Pmmn TaNi₃ (100) contact on F4̄3m VFeSb (110) by ML-r²SCAN+rVV10 with HSE06 band edges (remark: this method failed a lab check) => electron barrier 0.6 eV
LaInBr4 (space group R-3m) by ML-r²SCAN => electronic permittivity by r2SCAN 3.9
BiCrO4F (space group C2/m), (001) surface, from the bulk band edges by ML-HSE => ionization potential 9.0 eV
Ge₃MoN₃ (space group P4/nmm, #129), (100) surface by ML-r²SCAN => surface energy 0.7 J/m²
CuPd₂La (space group Pnma, #62), (101) surface by ML-GGA-PBEsol => work function 2.9 eV
AgIn3Se5 (space group P1) by ML-r²SCAN => static permittivity 11
amorphous Mg–Sn–As (29 at.% Mg, 10 at.% Sn and 61 at.% As) by ML-r²SCAN+rVV10 (remark: a learned potential made the glass) => Young's modulus 49 GPa
NbTiF (space group P6₃/mmc, #194), (101̄2) surface by ML-r²SCAN => work function 3.8 eV